These calculated values have been blurred a little, so none is exact

Calculations on the hydrogen-zinc pair (H_i–Zn_Al) in corundum (Al2O3) with approximate HSE06 hybrid DFT yield a transition level above valence band (+1/0) of 0.52 eV.

Calculations on the arsenic-arsenic pair (AsSi–AsSi) in Si with approximate HSE06 hybrid DFT yield a transition level above valence band (+1/0) of 0.72 eV.

With approximate HSE06 hybrid DFT, we obtain for the germanium-carbon pair (GeSi–CO) in α-quartz SiO2 (remark: C_O–Ge_Si(+3) can rearrange into a lower defect; C_O–Ge_Si(+3) has rearranged away from the named sites; C_O–Ge_Si(+3) may not be converged; C_O–Ge_Si(+2) has rearranged away from the named sites; C_O–Ge_Si can rearrange into a lower defect; the host may rearrange around C_O–Ge_Si(+3)) a transition level above valence band (+3/+2) of 0.44 eV.

Calculations on the vacancy-chlorine pair (VW–ClS) in tungstenite (WS2) (P6_3/mmc) with approximate HSE06 hybrid DFT yield a transition level above valence band (0/-1) of 0.76 eV.

With approximate HSE06 hybrid DFT, we obtain for the vacancy-carbon pair (VO–CN) in sinoite (Si2N2O) (remark: at or just beyond a band edge in HSE06) a transition level above valence band (-2/-3) of 6.73 eV.

With approximate HSE06 hybrid DFT, we obtain for the titanium-nitrogen pair (TiHf–NO) in zircon-type HfSiO4 a transition level above valence band (+2/+1) of 1.26 eV.

Calculations on the tungsten-carbon pair (WHf–CO) in monoclinic HfO2 with approximate HSE06 hybrid DFT (remark: C_O–W_Hf(+5) has rearranged away from the named sites; the host may rearrange around C_O–W_Hf(+4); C_O–W_Hf can rearrange into a lower defect) yield a transition level above valence band (+5/+4) of 1.3 eV.